Output of a DFT surrogate for real and hypothetical materials

compound & space group & case & functional & remark & result \\
\hline
Nb$_{2}$O$_{5}$–Al$_{2}$O$_{3}$–HfO$_{2}$–ZrO$_{2}$ glass (41.5 mol% Nb$_{2}$O$_{5}$, 21.1 mol% Al$_{2}$O$_{3}$, 30.9 mol% HfO$_{2}$, 6.5 mol% ZrO$_{2}$) & - & - & ML-r²SCAN & a learned potential made the glass & static dielectric constant 17 \\
C$_{4}$H$_{3}$O$_{2}$N$_{2}$I & P2$_{1}$ & (10-1) surface plane & ML-RPBE & - & chlorine adsorption energy calculated with the RPBE functional 0.4 eV \\
Ba$_{3}$Ga$_{4}$Si$_{4}$Ag$_{3}$Ir$_{8}$ & I-43m & - & ML-r²SCAN & - & intrinsic resistivity at 300 K 63 μΩ-cm \\
Ca2ThMnZn7Sn3Pt & Pmm2 & - & ML-r²SCAN & - & bulk modulus K 73 GPa \\
ZrCr$_{2}$ on top of β-Ga$_{2}$O$_{3}$ (001) & - & - & ML-r2SCAN with HSE06 band edges & this method failed a lab check & n-SBH 0.1 eV \\
rutile-structured MgF$_{2}$ (101) covered by Ag (001) & - & - & ML-r2SCAN+rVV10 with HSE06 band edges & - & n-SBH 2.9 eV \\
zircon-structured ScPO$_{4}$ (100) covered by Cd (0001) & - & - & ML-r2SCAN+rVV10 & this method failed a lab check & work of separation W$_{sep}$ 0.4 J/m^2 \\
amorphous Ca57Sc43 oxynitride with 50% N & - & - & ML-r²SCAN & a learned potential made the glass & static dielectric constant 18 \\
Ho(TeO3)(OH) & P-1 & O vacancy & ML-DD-RSH-CAM & further charges may be stable; 4f levels left out & (0/1+) charge transition level above the VBM 3.4 eV \\
SrLaCFeO$_{6}$ & Pc & - & ML-r2SCAN+U & - & bulk modulus K 139 GPa \\
Sb$_{2}$Se$_{3}$ (100) with a CoGe$_{2}$ (201) overlayer & - & - & ML-r2SCAN+rVV10 & this method failed a lab check & work of separation W$_{sep}$ 0.7 J/m^2 \\
Ti$_{3}$AlN (110) on top of CaS (100) & - & - & ML-r2SCAN+rVV10 with HSE06 band edges & this method failed a lab check & n-SBH 0.3 eV \\
Ta-terminated TaN (10−11) (tungsten carbide type) covered by RuAl (110) & - & - & ML-r2SCAN+rVV10 & this method failed a lab check & work of separation W$_{sep}$ 4.4 J/m^2 \\
TeSb$_{3}$ & Pmm2 & - & ML-r2SCAN+rVV10 & - & plasma frequency ω$_{p}$ 8.1 eV \\
calcite-structured MgCO$_{3}$ (10−14) covered by NiAl (110) & - & - & ML-r2SCAN+rVV10 with HSE06 band edges & - & n-SBH 2.7 eV \\
Zr$_{2}$NaK$_{3}$Te$_{6}$ & C2/m & calcium substitutional on sodium & ML-DD-RSH-CAM & further charges may be stable & (1−/0) charge transition level above the VBM 1.7 eV \\
YAg4Sn6 & P-6m2 & Y migration by the vacancy mechanism, path: the easiest & ML-r2SCAN on a learned potential's paths & - & migration energy barrier 1.8 eV \\
NiFeLaP$_{2}$ & I-4m2 & (001) surface plane & ML-r²SCAN & - & surface energy per unit area 1.2 J/m^2 \\
Al$_{2}$O$_{3}$–ZrO$_{2}$–HfO$_{2}$ glass (25 mol% Al$_{2}$O$_{3}$, 46.2 mol% ZrO$_{2}$, 28.7 mol% HfO$_{2}$) & - & - & ML-r2SCAN with HSE06's shift & a learned potential made the glass; this method failed a lab check & estimated Tauc band gap 5.4 eV \\
Hg$_{2}$K$_{2}$TeI$_{8}$ & C2/m & - & ML-r2SCAN+rVV10 & - & E$_{f}$ -0.7 eV per atom \\
MnKN$_{2}$ & Cmce & - & ML-r²SCAN & - & intrinsic resistivity at 300 K 76 μΩ-cm \\
single-layer TiS$_{3}$ supported on Pb (111) & - & - & ML-r2SCAN+rVV10 with HSE06 band edges & this method failed a lab check & n-SBH 0.2 eV \\
GaInSm$_{2}$O$_{8}$ & R-3 & - & ML-r²SCAN & 4f levels left out & estimated electronic band gap 3.0 eV \\
Sn$_{2}$Rh$_{7}$Nd$_{3}$ & P6$_{3}$/mmc & (0001) surface plane & ML-RPBE & - & ΔE_OH* (RPBE) -0.8 eV \\